Ba2SrZn3Si2CO12 (P-1), Si and Zn on each other's sites, charge: 0
functional: ML-r2SCAN meta-GGA
defect formation energy E$_{form}$ of a closely spaced antisite pair: 2.01 eV

amorphous 68SiO$_{2}$–17SrO–15MgO (mol%)
functional: an ML model of a learned potential
mass density (ρ): 2.76 g/cc

BiRh$_{2}$Se$_{2}$ (bismuth rhodium selenide) (P2$_{1}$/m)
functional: ML-r2SCAN meta-GGA
ω$_{p}$: 2.75 eV

intermetallic ZrTa$_{3}$Re$_{4}$ (R3m), neutral V$_\text{Re}$ center, at the Re-rich extreme
functional: ML-r2SCAN meta-GGA
ΔE$_{f}$: 2.93 eV

Hg$_{0.625}$Zn$_{0.3125}$Mg$_{0.0625}$Te/CdTe heterostructure, (001) orientation, at the in-plane lattice constant of CdTe
functional: ML-HSE06 + SOC
remark: this method failed a lab check
ΔE$_{v}$ (Hg$_{0.625}$Zn$_{0.3125}$Mg$_{0.0625}$Te relative to CdTe): 0.33 eV

Nb2IF4 (Im-3m), (411) surface
functional: ML-r2SCAN+rVV10
surface energy γ: 0.28 J m-2

ScAgSe$_{2}$ (scandium silver selenide) (R$\bar{3}$m)
functional: ML-HSE06 hybrid DFT
estimated energy gap: 1.77 eV

Ca$_{3}$GeSe$_{2}$S$_{2}$ (P2$_{1}$), La$_\text{Ca}$ center
functional: ML-r2SCAN with HSE06 band edges
remark: further charges may be stable
E(1+/0) - E$_{VBM}$: 1.59 eV

Zr$_{2}$Ta$_{4}$InN$_{4}$Sb (P3m1), (01$\bar{1}$3) surface
functional: ML-r2SCAN meta-GGA
surface energy γ: 1.34 J m-2

Hg4CdTe5 (I-4), (100) surface
functional: ML-r2SCAN meta-GGA
oxygen adsorption energy calculated with the r²SCAN functional: 1.99 eV

intermetallic Pt$_{3}$Al (Pm$\bar{3}$m)
functional: ML-PBEsol + SOC
ρ(300 K): 26.9 uOhm cm

triclinic BaAgBiS3 (P-1)
functional: ML-r2SCAN+rVV10
G-modulus: 20.8 GPa

Se3Zr2Cu (Cmmm)
functional: ML-r2SCAN meta-GGA
ω$_{p}$: 3.60 eV

Ba$_{9}$As$_{2}$Se$_{6}$ (Pnnm)
functional: ML-r2SCAN+rVV10
G-modulus: 17.8 GPa

amorphous 81SiO$_{2}$–13.7Nb$_{2}$O$_{5}$–5.4Al$_{2}$O$_{3}$ (mol%)
functional: ML-r2SCAN meta-GGA
remark: a learned potential made the glass
ε$_{s}$: 5.78

amorphous 73.4SiO$_{2}$–15.8Al$_{2}$O$_{3}$–7.6B$_{2}$O$_{3}$–3.2Li$_{2}$O (mol%)
functional: ML-r2SCAN+rVV10
remark: a learned potential made the glass
energy of formation from the elements: -2.94 eV per atom